Estimates for ideal, clean interfaces

According to surrogate r2SCAN+rVV10, the Be(0001)–ZrC(001) interface (remark: this method has passed no lab check, and failed one on pairs that react) has a work of separation of 2.3 J/m².
According to surrogate r2SCAN+rVV10, P6$_3$/mmc Mg(10$\bar{1}$1) on a P6$_3$/mmc La(0001) substrate has a work of separation of 1.61 J/m².